These calculated values have been blurred a little, so none is exact.

As for the 2D heterostructure PtTeSe/SnS, the CBO (PtTeSe − SnS) with approximate r2SCAN+rVV10 with HSE06 band edges comes out at -1.1 eV.
What does approximate r2SCAN+rVV10 with HSE06 band edges give for the CBO (LaOI − YOI) of the 2D heterostructure LaOI/YOI? about -0.2 eV.
What does approximate r2SCAN+rVV10 with HSE06 band edges give for the CBO (BiOI − In2Se3-oct) of the 2D heterostructure BiOI/In2Se3-oct? 0.58 eV.
The CBO (HfNCl − GaS) that approximate r2SCAN+rVV10 with HSE06 band edges assigns to HfNCl on GaS is about -0.34 eV.
[approximate r2SCAN+rVV10 with HSE06 band edges] The CBO (BiClTe − In2Se3-oct) for the 2D heterostructure BiClTe/In2Se3-oct is 0.79 eV.
The approximate r2SCAN+rVV10 with HSE06 band edges result for the CBO (Bi2Se3 − phosphorene) of the 2D heterostructure Bi2Se3/phosphorene (remark: unreliable, as it has next to no gap) is -1.4 eV.
The predicted CBO (BiOCl − PtSeTe) for the 2D heterostructure BiOCl/PtSeTe, using approximate r2SCAN+rVV10 with HSE06 band edges, is about -0.9 eV.
